Rough figures, taken from calculations and perturbed at random

1. AlN, Co on interstitial sites with charge 0, wurtzite, unpaired electrons: 1: approximate r2SCAN (remark: The lowest form's or the saddle's largest moves, in the smaller cell and then in HSE06, add up to over 0.8 Å, so HSE06's value is less sure) migration barrier (within the (0 0 1) plane) 0.81 eV
2. 4H-SiC, interstitial Zr atom in the +4 charge state: approximate HSE06 migration barrier (within the (0 0 1) plane) 2.26 eV
3. WS2 in P63/mmc, Hf in interstitial configuration in the 0 charge state, bulk 2H: approximate HSE06 (remark: In r2SCAN a form with the displaced host atom further from the guest, or the host further rearranged, lies up to 0.2 eV below the lowest compact form; If the spin changes on the way, to 2 unpaired electrons, the barrier in r2SCAN could be as low as 0.64 eV; If the spin changes on the way, to 2 unpaired electrons, the barrier in HSE06 could be as low as 0.69 eV) diffusion barrier (within the (0 0 1) plane) 0.98 eV
4. CaF2 in Fm-3m, migration of interstitial sodium, fluorite-type, charge +1: approximate r2SCAN migration barrier (in all three dimensions) 2.93 eV
5. TaN in P-6m2, Pt on the Ta site paired with a Ta vacancy, WC-type: approximate r2SCAN migration energy (within the (0 0 1) plane) 3.03 eV
6. monoclinic ZrO2, S on interstitial sites, q = +2: approximate HSE06 long-range migration barrier (within the (1 0 0) plane) 2.35 eV
7. rutile GeO2, interstitial Al atoms in the +3 charge state: approximate r2SCAN migration barrier (along [0 0 1]) 0.83 eV
8. Y2O3 in Ia-3, F migration by the interstitial mechanism, bixbyite, charge -1: approximate r2SCAN diffusion barrier (in all three dimensions) 1.99 eV
9. GaP, Al_i in the +3 charge state, zinc-blende: approximate r2SCAN diffusion barrier (in all three dimensions) 1.3 eV
10. MgO in Fm-3m, interstitial P diffusion, rock-salt, charge -1: approximate HSE06 hopping barrier for long-range diffusion (in all three dimensions) 1.01 eV
11. Ti in P63/mmc, Ga_Ti with a neighbouring V_Ti, hcp: approximate r2SCAN rate-limiting migration barrier (within the (0 0 1) plane) 1.18 eV
12. hexagonal La2O3, mobile interstitial Ga with charge +3: approximate HSE06 (remark: The lowest form's or the saddle's largest moves, in the smaller cell and then in HSE06, add up to over 0.8 Å, so HSE06's value is less sure) diffusion barrier (within the (0 0 1) plane) 0.83 eV